Every entry in this file is a machine-learned estimate of what the listed functional would return, not a calculated or measured result. Some random noise has been added.

Based on estimated HSE06 hybrid DFT, the binding energy of the complex (> 0 is attractive) for neutral pair from neutral constituents for Au on Ge's site next to Pd on Ge's site in zinc-blende SiGe (F-43m, an ordered alloy) is estimated at 0.5 eV.
The estimated HSE06 hybrid DFT binding energy Eb for neutral defects (positive means attraction) for Nb at a substitutional site paired with a S interstitial defect (Nb_Ge–Sᵢ) in germanium (Ge) is 1.90 eV.
The complex binding energy for neutral defects (positive = bound) for the (Pt_Ge–W_Si) defect complex in zinc-blende SiGe (F-43m, no. 216, ordered arrangement of the alloy atoms), according to estimated HSE06 hybrid DFT, is 0.9 eV.
This section concerns indium on a lattice site paired with hydrogen on a lattice site (In_{Ge}–H_{Ge}) in diamond-cubic Ge, whose binding energy E_b (isolated defects minus complex) for neutral pair from neutral constituents in estimated HSE06 hybrid DFT is 0.5 eV.
For the Sr<sub>Si</sub>–Be<sub>Ge</sub> center in zinc-blende Si<sub>0.5</sub>Ge<sub>0.5</sub> (F-43m, cubic, an ordered alloy), the estimated HSE06 hybrid DFT binding energy E<sub>b</sub> for neutral defects (energy cost of separating the pair) is 1.8 eV.
The estimated HSE06 hybrid DFT prediction for the binding energy (positive if they attract) (between neutral defects) of a Co atom occupying a Ge lattice site complexed with a Mg atom occupying a Ge lattice site in zinc blende SiGe (#216, ordered alloy structure) is 1.0 eV.
The estimated HSE06 hybrid DFT result for the trap binding energy (last interstitial only, all species neutral, positive if trapped) of the Bi4V cluster in Si after capturing the Sc_i defect is 1.3 eV.
